Estimates for ideal, clean interfaces

| Formula | Theory | Remark | Interfacial work of separation [J m-2] |
|---|---|---|---|
| NiSi (111)/FeRh (100) stack | ML-estimated r2SCAN+rVV10 | - | 4.3 |
| VN (100)/InSe (0001) [P63/mmc] stack | ML-estimated r2SCAN+rVV10 | this method failed a lab check: work of separation | 0.5 |
| IrSi (101)/InOF (101) stack | ML-estimated r2SCAN+rVV10 | this method failed a lab check: work of separation | 1.1 |
| Pnma SrCaGe(100) on R-3 ZnTiO3(0001) | ML-estimated r2SCAN+rVV10 | - | 2.1 |
| Ta (110) in contact with Li3PO4 (010) | ML-estimated r2SCAN+rVV10 | this method failed a lab check: a work of adhesion's change between two substrates | 0.8 |
| Cu (110)/NiB (110) stack | ML-estimated r2SCAN+rVV10 | - | 3.1 |
| Fm-3m Ca(111) on C2/m CuAl(10-1) | ML-estimated r2SCAN+rVV10 | - | 2.1 |
| PbS (111)/RbLaSe2 (11-20) stack | ML-estimated r2SCAN+rVV10 | - | 0.5 |